Machine-learning estimates, not calculations

At the surrogate HSE06 level, Bi on Si's site next to a vacancy of Si in 3C-SiC [F-43m] (remark: shallow levels aren't counted) shows a thermodynamic +1/0 level above the valence band of 0.71 eV.